Al3Ca in contact with a-Al2O3, with 7 interfacial O atoms per nm² | ML-DFT (r2SCAN) (remark: a learned potential made the glass) | unrelaxed work of separation 2.4 J/m²
a-Ge–Si–Te (3 at.% Ge, 14 at.% Si and 83 at.% Te) | ML-hybrid DFT (HSE06) (remark: a learned potential made the glass) | predicted gap without tail states 1.4 eV
CaRh on amorphous HfO2 | ML-DFT (r2SCAN) (remark: a learned potential made the glass) | unrelaxed work of separation 2.7 J/m²
amorphous aluminum silicon oxynitride (Al0.78Si0.22O0.644N0.644) | ML-DFT (r2SCAN) (remark: a learned potential made the glass) | static dielectric constant 9
Pt(110)/monolayer PdS2 | ML-r2SCAN+rVV10 | unrelaxed work of separation 1.8 J/m²
crystalline Nb3Al on amorphous HfO2 | ML-DFT (r2SCAN) (remark: a learned potential made the glass; this method failed a lab check) | effective work function 3.8 eV
cesium nickel fluoride in P6_3/mmc, no. 194 | ML-hybrid DFT (HSE06) | electronic permittivity 2.4
monolayer h-BN on PtTe2 | ML-r2SCAN+rVV10 | unrelaxed work of separation 0.3 J/m²